Machine-learning estimates for materials that may not exist

ML-HSE run on tetragonal ordered Cd0.2Zn0.8Se in I-4m2, No. 119, lithium-for-cadmium substitution (remark: further charges may be stable) finished: trap level E_t − E_v (0/-) = 0.1 eV
ML-HSE run on monoclinic In2Ti2O7 in C2/m, No. 12, chlorine-for-oxygen substitution (remark: further charges may be stable) finished: trap level E_t − E_v (0/-) = 4.5 eV
ML-DD-RSH-CAM run on monoclinic Al2WN4 in Pc, No. 7, carbon-for-nitrogen substitution (remark: further charges may be stable) finished: trap level E_t − E_v (0/-) = 1.9 eV
ML-HSE run on tetragonal Cs3MgH5 in I4/mcm, No. 140, indium-for-cesium substitution (remark: further charges may be stable) finished: trap level E_t − E_v (0/-) = 3.3 eV
ML-r2SCAN with HSE06 band edges run on triclinic Hg2WO5 in P1, No. 1, missing tungsten atom (remark: further charges may be stable) finished: trap level E_t − E_v (0/-) = 1.5 eV
ML-HSE run on monoclinic Y7BiAu24O48 in C2/c, No. 15, gold on the yttrium site (remark: further charges may be stable) finished: trap level E_t − E_v (0/-) = 1.1 eV
ML-DD-RSH-CAM run on cubic GaSb in F-43m, No. 216, magnesium-for-gallium substitution (remark: further charges may be stable) finished: trap level E_t − E_v (0/-) = 0.0 eV
ML-DD-RSH-CAM run on orthorhombic InNbO4 in P212121, No. 19, native niobium interstitial (remark: further charges may be stable) finished: trap level E_t − E_v (0/-) = 5.0 eV
ML-r2SCAN with HSE06 band edges run on KNaLaNbO5 in P4/nmm, Ti on Nb's site (remark: further charges may be stable) finished: trap level E_t − E_v (0/-) = 1.3 eV
ML-HSE run on delta-Mg(BH4)2, missing magnesium atom (remark: further charges may be stable) finished: trap level E_t − E_v (0/-) = 2.3 eV
ML-r2SCAN with HSE06 band edges run on tetragonal CuAlS2 in I-42d, No. 122, zirconium-for-aluminum substitution (remark: further charges may be stable) finished: trap level E_t − E_v (0/-) = 2.6 eV
ML-r2SCAN+rVV10 with HSE06 band edges run on monoclinic RbSb2 in C2/m, No. 12, selenium-for-antimony substitution (remark: further charges may be stable) finished: trap level E_t − E_v (0/-) = 0.3 eV